Estimates, from a fitted model

# ML-estimated linear thermal expansion coefficient [×10⁻⁶ K⁻¹]
Cs2Li0.05K0.95PO4 27.7
Sr2GdNbO6 8.4
diyttrium triselenide (Y2Se3) 10.0
Sr3Dy2Zn3Si7O23 7.6
Fe2.547In0.283O4 9.3
Zr0.9Eu0.1Co2 10.7
Na0.9Ag0.1YW2O8 10.2
PO2 22.8
Si2Rh 8.7
AlZn2Se4Cu 8.4
K2BaP2O7 24.3
CeAl4 14.1
Fe2SiO5 (Pnnm) 8.5
Ga4GeC4 8.5
Sm3VRu2O11 7.1
Al0.75In0.25N (P63mc) 4.3